* RhPS (P213), Rh vacancy: ML-r²SCAN with HSE06 band edges (remark: further charges may be stable) (0/-) CTL above the VBM 1.08 eV
* TlLa5S8 (I-4), (103) surface, from the bulk band edges: ML-r²SCAN+rVV10 ionization potential (IP) 4.84 eV
* molybdenum sesquisulfide (C2/m), Mo–S antisite pair, charge: 0: ML-r²SCAN+rVV10 formation energy of a close antisite pair 6.21 eV
* Ba₁₆Sr₈Si₃Sn₄Ge₂ (I4̄2m): ML-r2SCAN formation energy per atom -0.52 eV atom⁻¹
* Fe5Be3 (P4/mmm): ML-r2SCAN bulk modulus B 158 GPa
* Y₃AlZn (Pm3̄m): ML-r2SCAN resistivity ρ at 300 K 85 μΩ·cm
* lithium hydroxide (P2₁/c), (001) facet, from the bulk band edges: ML-r2SCAN ionization potential (IP) 5.70 eV
* TiO₂(101) (P4₂/mnm)/InGaSb₂(100) [zincblende (110)] junction: ML-r²SCAN+rVV10 with HSE06 band edges valence band offset E_v(TiO₂) − E_v(InGaSb₂) -2.85 eV
* amorphous As12Ga6Te82: ML-r²SCAN with HSE06's shift (remark: a learned potential made the glass; this method failed a lab check) predicted E_g (Tauc) 0.59 eV
* Sc₄CoMoPd₂ (Fm3̄m): ML-r2SCAN resistivity ρ at 300 K 19.9 μΩ·cm
* LaNiCuP₂ (I4̄m2): ML-r2SCAN shear modulus 49.0 GPa
* CsNa2Fe2NiF11 (C2): ML-HSE06 predicted VBM–CBM gap 4.25 eV
* dizirconium silicide (C2/m), (001) facet: ML-r2SCAN surface energy γ 1.85 J/m2
* Y₃Sn₆N₁₁ (P4bm), (111) facet: ML-r2SCAN ionization potential (IP) 4.63 eV
* Na₂CrS₄ (Pnma), (001) facet, from the bulk band edges: ML-HSE06 ionization potential (IP) 6.07 eV
* Si₃TeAs₃W₂S₃ (P1̄): ML-r²SCAN+D4 bulk modulus B 38.9 GPa